ML-r2SCAN+rVV10 predicts that Si0.94La0.06O1.026N0.629 glass (remark: a learned potential made the glass) has a formation energy per atom (E_form) of -2.20 eV/atom.
ML-r2SCAN+rVV10 gives Ga26Ge10Te40Se24 glass (remark: a learned potential made the glass) a formation energy per atom (E_form) of -0.27 eV/atom.
ML-r2SCAN+rVV10 predicts that Ge56Si20As3Te21 glass (remark: a learned potential made the glass) has a formation energy per atom (E_form) of 0.14 eV/atom.
ML-r2SCAN+rVV10 predicts that B60N11H29 glass (density 2.305 g/cm³) (remark: a learned potential made the glass) has a formation energy per atom (E_form) of -0.05 eV/atom.
ML-r2SCAN+rVV10 predicts that amorphous S91Al9 oxide (remark: a learned potential made the glass) has a formation energy per atom (E_form) of -1.79 eV/atom.
ML-r2SCAN+rVV10 predicts that 81GeO2·19Ta2O5 glass (remark: a learned potential made the glass) has a formation energy per atom (E_form) of -2.18 eV/atom.
ML-r2SCAN+rVV10 predicts that 59.5La2O3·34.7ZrO2·5.8Al2O3 glass (remark: a learned potential made the glass) has a formation energy per atom (E_form) of -3.69 eV/atom.
ML-r2SCAN+rVV10 gives 58In2O3·42Ta2O5 glass (remark: a learned potential made the glass) a formation energy per atom (E_form) of -2.43 eV/atom.